Compound  Space group  System  Method  Result
SnMoTa2  P4/nmm, #129  (102)-oriented surface  an ML model of the study of adsorption in HSE06 (starting from r²SCAN's structures)  adsorption energy E_ads of S at the HSE06 level -3.06 eV
Mo2RhPd  P4/mmm  (001) surface  an ML model of the study of adsorption in HSE06+D4 (starting from r²SCAN+rVV10's structures)  E_ads(Cl) from HSE06+D4 -2.00 eV
GaCoFe6  P4/mmm, #123  (101)-oriented surface  an ML model of the study of adsorption in HSE06+D4 (starting from r²SCAN's structures)  E_ads(H) from HSE06+D4 -0.88 eV
CeCoSe  R-3m  (10-17) surface  ML-RPBE  Ead of N using RPBE -0.92 eV
W3Mo4Ni2N3  C222_1, #20  (221)-oriented surface  an ML model of the study of adsorption in HSE06 (starting from r²SCAN's structures)  adsorption energy E_ads of N at the HSE06 level -1.79 eV
MgSi2O5  Pnna, #52  (101)-oriented surface  an ML model of the study of adsorption in HSE06+D4 (starting from r²SCAN's structures)  E_ads(H) from HSE06+D4 0.71 eV
pyrite-type IrO2  -  (100)-oriented surface  an ML model of the study of adsorption in HSE06+D4 (starting from r²SCAN's structures)  HSE06-D4 adsorption energy of OH 0.20 eV
Al3Ni4Rh  R-3m, #166  (11-20)-oriented surface  ML-RPBE  Ead of S using RPBE -1.63 eV
Ga2CuNi9  P4/mmm, #123  (100)-oriented surface  ML-RPBE  RPBE adsorption energy of COOH -0.81 eV
CuRh4Sc3  P4/mmm, #123  (103)-oriented surface  ML-r2SCAN  OH adsorption energy using the regularized-restored SCAN (r²SCAN) functional -1.90 eV
YMg4Co  Pmma  (001) surface  ML-RPBE  Ead of H using RPBE -0.50 eV
In2Ni3Ge  Pmma, #51  (010)-oriented surface  an ML model of the study of adsorption in HSE06 (starting from r²SCAN's structures)  OH adsorption energy (HSE06) -0.13 eV